Estimates for ideal, clean interfaces

We ran estimated r2SCAN+rVV10 on cubic SiGe (110) covered by trigonal HfTe$_{2}$ (0001) (remark: this method failed a lab check: work of separation) and found that its work of separation (WoS) is 0.3 J/m^2. When Bi(0001) on LaGaO3(010) (orthorhombic perovskite structure) is calculated with estimated r2SCAN+rVV10 (remark: this method failed a lab check: a work of adhesion's change between two substrates), the interfacial cleavage energy is 1 J/m^2. When trigonal BaMg$_{2}$Bi$_{2}$ (10$\bar{1}$1) covered by body-centered tetragonal In (110) is calculated with estimated r2SCAN+rVV10 (remark: this method failed a lab check: work of separation), the work of separation (WoS) is 0.6 J/m^2. We ran estimated r2SCAN+rVV10 on Pnnm Pd2B(101) on R-3 CaPtF6(01-12) (remark: this method failed a lab check: work of separation) and found that its work of separation (WoS) is 0.7 J/m^2. When Pm-3m ThRh3(111) on P-3m1 HfS2(0001) is calculated with estimated r2SCAN+rVV10 (remark: this method failed a lab check: work of separation), the work of separation (WoS) is 1.3 J/m^2. When the CuAu (101)–antifluorite-structured Na$_{2}$O (110) interface is calculated with estimated r2SCAN+rVV10 (remark: this method failed a lab check: a work of adhesion's change between two substrates), the interfacial cleavage energy is 1 J/m^2. When hexagonal AlN (10$\bar{1}$0) covered by tetragonal Bi$_{2}$O$_{2}$Te (101) is calculated with estimated r2SCAN+rVV10, the work of separation (WoS) is 1.2 J/m^2. When P63/m Ti3Se4(10-10) on C2/m CoGe(100) is calculated with estimated r2SCAN+rVV10, the work of separation (WoS) is 1.7 J/m^2.